Neural-network predictions for real and hypothetical materials (not simulated directly):

When amorphous magnesium boron oxynitride (Mg₀.₅₁B₀.₄₉O₀.₇₈₆N₀.₃₀₆) is calculated with ML-r2SCAN meta-GGA (remark: a learned potential made the glass), the static relative permittivity is 7.9.

When amorphous In₀.₅₁As₀.₂₂Se₀.₂B₀.₀₇ is calculated with ML-r2SCAN meta-GGA (remark: a learned potential made the glass), the static relative permittivity is 23.4.

We ran ML-r2SCAN meta-GGA on amorphous P84Ti16 oxide (remark: a learned potential made the glass) and found that its static relative permittivity is 7.35.

We ran ML-r2SCAN meta-GGA on amorphous In₀.₆₉W₀.₂Ga₀.₀₆Sn₀.₀₅O₁.₈₂ (remark: a learned potential made the glass) and found that its static relative permittivity is 16.2.

When amorphous silicon yttrium oxynitride (Si₀.₈₆Y₀.₁₄O₁.₄₀₄N₀.₃₅₁) is calculated with ML-r2SCAN meta-GGA (remark: a learned potential made the glass), the static relative permittivity is 6.49.

We ran ML-r2SCAN meta-GGA on amorphous Hf₀.₅₅Ti₀.₂₄Zr₀.₂₁Ox (remark: a learned potential made the glass) and found that its static relative permittivity is 22.1.

We ran ML-r2SCAN meta-GGA on amorphous B₀.₇₂Si₀.₁₁Na₀.₁Ca₀.₀₇O₁.₄₂ (remark: a learned potential made the glass) and found that its static relative permittivity is 4.91.

When amorphous Al₀.₆₅Sr₀.₂₈Si₀.₀₇O₁.₄ is calculated with ML-r2SCAN meta-GGA (remark: a learned potential made the glass), the static relative permittivity is 9.2.